Estimated by a model fitted to DFT

ML-r²SCAN+rVV10 gives a film of SrTl(100) on SrMg<sub>2</sub>N<sub>2</sub>(10-11) (remark: this method failed a lab check: work of separation) a work of separation of 0.93 J m⁻².
ML-r²SCAN+rVV10 predicts that a film of NbIr<sub>3</sub>(110) on GeSe(100) (remark: this method failed a lab check: work of separation) has a work of separation of 2.92 J m⁻².
ML-r²SCAN+rVV10 gives Pm-3n Nb3Sn(110) on P2/c GdTaO4(010) (remark: this method failed a lab check: work of separation) a work of separation of 1.69 J m⁻².
ML-r²SCAN+rVV10 predicts that a film of Ni<sub>3</sub>Si(111) on Pd(111) has a work of separation of 4.03 J m⁻².
ML-r²SCAN+rVV10 gives a film of Ba<sub>2</sub>Nb<sub>5</sub>O<sub>9</sub>(001) on A15 W(110) a work of separation of 2.31 J m⁻².
ML-r²SCAN+rVV10 predicts that a film of Ir<sub>2</sub>Si(010) on LuRh<sub>2</sub>(110) has a work of separation of 4.42 J m⁻².
ML-r²SCAN+rVV10 gives Sb(0001) on ReB2(10−10) (rhenium diboride structure) (remark: this method has passed no lab check, and failed one on pairs that react) a work of separation of 1.71 J m⁻².
ML-r²SCAN+rVV10 predicts that a film of BaNbO<sub>3</sub>(100) on DyNiSb(100) (remark: this method failed a lab check: work of separation) has a work of separation of 1.86 J m⁻².